Estimated by a model fitted to DFT

compound	theory	remark	interfacial work of separation [J/m2]
hexagonal Cd(0001) on top of tetragonal AgAlS2(101)	surrogate r2SCAN+rVV10	this method failed a lab check: work of separation	0.72
fcc Co(100) on top of trigonal SiO2(01-11)	surrogate r2SCAN+rVV10	this method failed a lab check: work of separation	1.7
Fm-3m ScS(100) on Fd-3m LuIr2(110)	surrogate r2SCAN+rVV10	-	3.07
L12 ScRh3(100) on top of cubic RuS2(100)	surrogate r2SCAN+rVV10	this method failed a lab check: work of separation	3.09
P63/mmc Ru(10-10) on P42/mnm MgH2(100)	surrogate r2SCAN+rVV10	this method failed a lab check: work of separation	2.48
Fm-3m LaSb(100) on Fm-3m PrH2(110)	surrogate r2SCAN+rVV10	-	0.95
Fm-3m Pt(111) on Fm-3m Cs2ZrCl6(100)	surrogate r2SCAN+rVV10	this method failed a lab check: work of separation	0.32
cubic VH2(110) on top of hexagonal InGaO3(11-20)	surrogate r2SCAN+rVV10	this method failed a lab check: work of separation	2.37
Pbam Ru5Si3(010) on Fm-3m Al(100)	surrogate r2SCAN+rVV10	-	3.75
fluorite-type PtIn2(111) on top of antifluorite Ir2P(100)	surrogate r2SCAN+rVV10	-	2.88
zinc-blende BeTe(110) on top of triclinic Te3SeO8(001)	surrogate r2SCAN+rVV10	-	0.35
C40 NbGe2(0001) on top of L12 ScRh3(111)	surrogate r2SCAN+rVV10	-	4.32